Machine-learning estimates, not calculations

| Compound | Symmetry | Case | Functional | Remark | Result |
|---|---|---|---|---|---|
| β-Ga2O3 | - | nearest-neighbour configuration of a single N atom replacing O and one B atom in place of a host Ga atom | ML-estimated HSE06 | shallow levels aren't counted | position of the +5/+4 level above the VBM 0.88 eV |
| diamond | - | Cr atom at an interstitial site in charge state +3 | surrogate HSE06 | - | migration barrier 2.37 eV |
| hexagonal La2O3 | P-3m1 | Ge at a site normally held by La and Ag on the La sublattice side by side | estimated HSE06 | shallow levels aren't counted | E_C − ε(+2/+1) 4.97 eV |
| Ge | Fd-3m | interstitial Fe atom [+3], diamond-cubic | ML-HSE06 | - | migration barrier 0.68 eV |
| wurtzite GaN | - | complex of scandium substituting for gallium and a nitrogen interstitial | ML-estimated HSE06 | shallow levels aren't counted | transition level above valence band (+2/+1) 0.4 eV |
| rutile TiO2 | - | first-neighbour pair formed by one As atom in place of a host Ti atom and the Y-on-Ti substitution | ML-predicted HSE06 | shallow levels aren't counted | transition level above valence band (+2/+1) 0.36 eV |
| zinc-blende InP | - | vacancy on the In site beside N on the P site | estimated HSE06 | shallow levels aren't counted | transition level above valence band (+1/0) 0.12 eV |
| zinc-blende GaAs | F-43m | substitutional O on the As site as a nearest neighbour of O substituting for As | surrogate HSE06 | - | neutral-state association energy 1.29 eV |
| 2H-WSe2 | - | one Sn atom in place of a host W atom in the first coordination shell of the C-on-Se substitution | estimated HSE06 | shallow levels aren't counted | 0/-1 thermodynamic level (from VBM) 0.25 eV |
| diamond cubic Si | - | interstitial H atom as a nearest neighbour of the Cu_i defect | surrogate HSE06 | - | binding energy associated with Cu_i(+1) + H_i(+1) → Cu_i–H_i(+2) -0.21 eV |
| wurtzite AlN | - | antimony replacing an aluminum atom beside a calcium atom occupying an aluminum site | estimated HSE06 | shallow levels aren't counted | +1/-1 level, VBM-referenced 4.06 eV |
| bixbyite In2O3 | Ia-3 | La_In-H_i complex | surrogate HSE06 | - | charge-neutral pair binding energy 0.18 eV |
| NiSi2 | Fm-3m | oxygen hopping via vacancies, fluorite-type, on Ni's site, paired with a vacancy of Ni | ML-predicted r2SCAN | - | migration enthalpy 2.88 eV |
| Al | Fm-3m | B_Al + V_Al complex, fcc | ML-predicted r2SCAN | - | migration energy 1.37 eV |
| α-quartz SiO2 | - | yttrium substituting for silicon next to a F_i interstitial | estimated HSE06 | - | binding energy evaluated at the valence band's top 0.94 eV |
| wurtzite ZnO | - | Li occupying one Zn site and a single Ga atom replacing O side by side | ML-predicted HSE06 | - | E_B (neutral) 3.52 eV |
| BAs | F-43m | substitutional Zr on the B sublattice diffusing with a B vacancy carrying total charge 0, zinc-blende | estimated r2SCAN | - | long-range migration barrier 3.98 eV |
| 3C-SiC | - | Ge on Si's site next to Sn on C's site | surrogate HSE06 | - | pair binding energy (Ge_Si(0) + Sn_C(+1) → Ge_Si–Sn_C(+1)) -0.07 eV |
| Y3Al5O12 | Ia-3d | migration of interstitial Zr, garnet, charge +4 | surrogate r2SCAN | - | long-range migration barrier 1.52 eV |
| LaAlO3 | - | +1 state of H_i, rhombohedral | ML-predicted HSE06 | - | hopping barrier for long-range diffusion 0.81 eV |
| InGaZnO4 | P2/m | Si_Zn-Fe_i complex, an ordered alloy | ML-predicted HSE06 | - | complex binding energy, Si_Zn(+2) + Fe_i(+1) → Si_Zn–Fe_i(+3) -0.68 eV |
| rutile SnO2 | P42/mnm | substitutional Hf on the Sn site with an extra Mn atom between lattice sites as its nearest neighbour | surrogate HSE06 | - | binding energy (positive if they attract) (Hf_Sn(0) + Mn_i(+2) → Hf_Sn–Mn_i(+2)) 0.28 eV |
| Hf0.5Zr0.5O2 in hafnia's polar orthorhombic form, with Hf and Zr in alternate (001) planes | - | interstitial Re carrying total charge +2 | surrogate r2SCAN | - | long-range migration barrier 2.56 eV |
| monoclinic HfO2 | - | Al atom occupying a Hf site paired with a Te_O substitution | ML-estimated HSE06 | - | E_B (neutral) 3.03 eV |